Estimates, from a fitted model

For each compound: ML-estimated band gap [electron volts]; ML-estimated melting point [K]; ML-estimated total thermal conductivity [W/(m K)]; ML-estimated formation enthalpy [eV/atom]
Hg3Rb2Te4: 1.59, 876, 0.35, -0.57
Pb0.9Sr0.1S: 0.91, 1284, 0.9, -0.67
C2/m NiPSe2.4S0.6: 1.34, 1017, 5.1, -0.33
GaAlBaS4: 4.27, 1512, 1.6, -1.62
ZnS0.947O0.053: 3.38, 1793, 9, -1.06
P-1 Li2Cd3Se4S12: 2.25, 695, 1.0, -0.42
CuGa3Se6Tl2: 1.63, 982, 0.62, -0.61
LaCd4B3O10: 3.75, 1524, 2.1, -2.28
Mg0.2In0.95Sb0.8Te0.05: 0.38, 781, 1.8, -0.20
Na0.5Ge0.92Sn0.08Pb1.75S4: 2.02, 1008, 0.59, -0.59
Li0.97Na0.03ZnAs: 1.44, 1311, 4.2, -0.60
ZnBaGeTe4: 1.11, 1129, 0.8, -0.79
Os3C9.95Rb0.05SO10: 3.31, 823, 4.8, -0.69
MoGaS3: 1.42, 1421, 4.5, -0.90
Pb0.9Ag0.1Se: 0.39, 1127, 0.57, -0.47
LaAs0.93P0.07: 0.39, 2151, 2.4, -1.68
FeCeO3: 1.72, 2103, 5.6, -2.88
NdCr0.96Rh0.04O3: 2.83, 2649, 4.4, -3.13
Cs4Gd4TeAs4Se20: 1.54, 970, 0.49, -0.99
BaCu2Ge0.1Sn0.9Se4: 1.61, 1115, 0.76, -0.84
MgHgTe2: 1.18, 1056, 1.1, -0.57
In0.1Ga0.9As: 1.26, 1332, 12, -0.39
Mo0.83PbW0.17O4: 3.46, 1269, 1.4, -1.82
Ge0.76O2Ti0.24: 3.59, 1466, 7.3, -2.24